# Neural-network predictions for known or invented materials

compound, space group, theory, reflectivity at 633 nm [%]
intermetallic Ag12Au3Sn, "P4/mmm, no. 123", ML-r2SCAN meta-GGA, 88.6
Ga1 Mg12 N4 P3, "P4/mmm, no. 123", ML-r2SCAN meta-GGA, 25.3
AgMn2Se4 (silver manganese selenide), "Fd-3m, no. 227", ML-r2SCAN meta-GGA, 34.0
ScMg6Mn6, Immm, ML-r2SCAN meta-GGA, 63.2
Ag6 As5 P2 Sr2 Zr4, "C2/m, no. 12", ML-r2SCAN meta-GGA, 43.0
TiAu2Zn6, C2/m, ML-r2SCAN meta-GGA, 62.0
intermetallic Y2PdAl6, "P-3m1, no. 164", ML-r2SCAN meta-GGA, 58.2
Sr3Pd2Zn2P4, P-3m1, ML-r2SCAN meta-GGA, 30.5